Values estimated by a neural network:

ML-DFT-r2SCAN run on CaSc6Ga6 [Immm] finished: reflectance at 633 nm = 54.5 %
ML-DFT-r2SCAN run on MoV2Si6 [C222] finished: reflectance at 633 nm = 51.1 %
ML-DFT-r2SCAN run on Sc2HfY [P4/mmm] finished: reflectance at 633 nm = 54.6 %
ML-r2SCAN+rVV10 run on LaSrCaGa [R3m] finished: reflectance at 633 nm = 57.8 %
ML-DFT-r2SCAN run on Ca2Mn2Si [Immm] finished: reflectance at 633 nm = 50.2 %
ML-DFT-r2SCAN run on CaLaIn [Pnma] finished: reflectance at 633 nm = 56.2 %
ML-DFT-r2SCAN run on Sr2Pd6GaP [R-3m] finished: reflectance at 633 nm = 49.9 %
ML-DFT-r2SCAN run on LaPtSi [Pnma] finished: reflectance at 633 nm = 45.3 %
ML-DFT-r2SCAN run on Ti3Fe4Cr [Cm] finished: reflectance at 633 nm = 56.5 %
ML-DFT-r2SCAN run on MgRhInSn [P3m1] finished: reflectance at 633 nm = 51.6 %
ML-DFT-r2SCAN run on Zn5Pd [P4/mmm] finished: reflectance at 633 nm = 77.2 %
ML-DFT-r2SCAN run on Mg6Ni2Ru [Immm] finished: reflectance at 633 nm = 58.8 %
ML-r2SCAN+rVV10 run on Sc10MnTl3Sb8Se6 [P-3m1] finished: reflectance at 633 nm = 41.3 %
ML-DFT-r2SCAN run on ScPtIn2 [P4/mmm] finished: reflectance at 633 nm = 56.8 %
ML-r2SCAN+rVV10 run on Nb2Te2S [P21/m] finished: reflectance at 633 nm = 39.1 %
ML-DFT-r2SCAN run on Ni7SnTe2 [I4/mmm] finished: reflectance at 633 nm = 63.3 %
ML-DFT-r2SCAN run on Er3TaFe14Ge6B4 [P4mm] finished: reflectance at 633 nm = 52.6 %
ML-DFT-r2SCAN run on LaY4Ca [P4/mmm] finished: reflectance at 633 nm = 54.6 %
ML-DFT-r2SCAN run on AgCu2GaS4 [Pmn21] finished: reflectance at 633 nm = 9.8 %
ML-DFT-r2SCAN run on Er3Ti3Sn4 [I-43d] finished: reflectance at 633 nm = 49.4 %
ML-DFT-r2SCAN run on La2RhGa [P4/mmm] finished: reflectance at 633 nm = 56.6 %
ML-DFT-r2SCAN run on HfMgTa6Sn [C2/m] finished: reflectance at 633 nm = 56.2 %
ML-DFT-r2SCAN run on Co2Ru3 [Cmce] finished: reflectance at 633 nm = 72.8 %
ML-DFT-r2SCAN run on Nb2ZnSi3 [P63/mmc] finished: reflectance at 633 nm = 50.3 %